At the ML-r2SCAN level, RbLi₂P [#59] shows a static dielectric constant κ of 10.2.

At the ML-r2SCAN and r2SCAN+rVV10 level, La₃Bi₅TeSe₁₅ [#15] shows a static dielectric constant κ of 36.3.

At the ML-r2SCAN+U+rVV10 and HSE06 level, RbPbMnCl5 [C2/c] shows a static dielectric constant κ of 9.9.

According to ML-r2SCAN, Bi₂ScTaO₆ [#14] has a static dielectric constant κ of 69.

At the ML-r2SCAN+U and HSE06 level, CsK₃Rb₂Ti₂F₁₂ [#4] shows a static dielectric constant κ of 7.8.

At the ML-r2SCAN and r2SCAN+rVV10 level, YSbS₃ [#146] shows a static dielectric constant κ of 21.1.

At the ML-r2SCAN level, CsH₃P₂O₆ [#2] shows a static dielectric constant κ of 5.81.

At the ML-r2SCAN level, ZrSn₂Se₂SO₁₂ [#62] shows a static dielectric constant κ of 13.5.

At the ML-r2SCAN and HSE06 level, CaNd3AlNi2O9 [Pmc21] shows a static dielectric constant κ of 18.0.

According to ML-r2SCAN, CsY3O5 [P-1] has a static dielectric constant κ of 13.9.

At the ML-r2SCAN level, Ca₄TmAlSN₄ [#146] shows a static dielectric constant κ of 17.1.

At the ML-r2SCAN level, Zr₁₀Pb₃O₂₆ [#148] shows a static dielectric constant κ of 27.3.

At the ML-r2SCAN level, Mg₂Ge (dimagnesium germanide) [#225] shows a static dielectric constant κ of 20.0.

At the ML-r2SCAN level, Cd₆Pb₂Se₄I₄O₁₅ [#16] shows a static dielectric constant κ of 14.8.

At the ML-r2SCAN and r2SCAN+rVV10 level, WMoSeS3 [P3m1] shows a static dielectric constant κ of 11.6.

According to ML-HSE06, DyAgW₂O₈ [#12] has a static dielectric constant κ of 15.9.